Estimates, from a fitted model

# ML-estimated melting point [K]; ML-estimated average atomic volume [Å³/atom]; ML-estimated coefficient of linear thermal expansion [10⁻⁶/K]; ML-estimated enthalpy of formation [eV/at.]
CNa2S3, 699 21.5 32.1 -0.72
Ir0.9114Pt0.0186Te2, 1549 23.7 10.5 -0.31
Mg3WO6 (Fm-3m), 2126 10.55 9.6 -2.79
Mn6Sb4MoO21, 1560 11.16 6.8 -1.88
Lu3Al5Se12 (Ia-3d), 1488 23.8 10.5 -1.44
V7Ge, 1933 13.64 8.9 -0.22
CdTa2HF13, 571 14.42 18.5 -3.01
Hg4H4Ir (I4/m), 542 15.01 24.2 0.12